Machine-learning estimates, not calculations

formula, symmetry, system, theory, remark, result
"hafnon, HfSiO4", -, Mn_i-Ni_i pair, ML-HSE06, -, binding energy (positive if they attract) (Mn_i(-1) + Ni_i(-2) → Mn_i–Ni_i(-3)) 0.15 eV
zinc-blende GaAs, -, As at a Ga site next to an As vacancy, ML-HSE06, -, Fermi-level-dependent binding energy at the valence band's top 0.34 eV
alpha-Al2O3, -, Fe_Al-Ni_i complex, ML-estimated HSE06, -, reaction energy gain for Fe_Al(-1) + Ni_i(+1) → Fe_Al–Ni_i(0) 1.32 eV
4H-SiC, -, Bi on C's site next to C on Si's site, ML-HSE06, -, binding energy for Bi_C(+2) + C_Si(0) → Bi_C–C_Si(+2) 1.94 eV
TiO2, -, "Lu(Ti) diffusing via V(Ti) [-5], rutile", ML-estimated r2SCAN, -, migration enthalpy 2.16 eV
α-quartz SiO2, -, Zn_Si-Cr_i complex, surrogate HSE06, shallow levels aren't counted, +2/+1 ionization level above the VBM 0.18 eV
B4 ZnO, -, nearest-neighbour configuration of one Zr atom in place of a host Zn atom and the C_Zn substitutional defect, ML-HSE06, -, binding energy (positive if they attract) (Fermi level at the conduction band's bottom) 1.11 eV
tetragonal SrTiO3, I4/mcm, C_Ti-In_Ti pair, ML-HSE06, -, binding energy (positive if they attract) (between neutral defects) 0.39 eV
rock-salt MgO, -, B on Mg's site next to O on Mg's site, estimated HSE06, -, charge-conserving binding energy for B_Mg(+1) + O_Mg(+2) → B_Mg–O_Mg(+3) 0.89 eV
diamond, -, S_int in charge state +2, surrogate r2SCAN, -, migration barrier 2.65 eV
zinc-blende AlAs, -, "S interstitial, q = 0", ML-r2SCAN, -, diffusion barrier 1.11 eV
silicon, -, "Pd in place of one Si atom paired with an extra, interstitial Na atom", ML-predicted HSE06, -, binding energy evaluated at mid-gap 0.29 eV
germanium, -, Se atom occupying a Ge site paired with a Zn atom occupying a Ge site, ML-predicted HSE06, -, binding energy (positive if they attract) (Fermi level at the valence band's top) 1.61 eV
InP, -, "W_int^+3, zinc-blende", ML-estimated r2SCAN, -, migration enthalpy 1.59 eV
monoclinic HfO2, P21/c, substitutional Ca on the Hf site and a single N interstitial side by side, ML-HSE06, -, binding energy when E_F lies at mid-gap 0.59 eV
wurtzite GaN, -, Sn on the Ga sublattice adjacent to the O interstitial, estimated HSE06, shallow levels aren't counted, location of ε(+1/-1) above the valence band edge 2.06 eV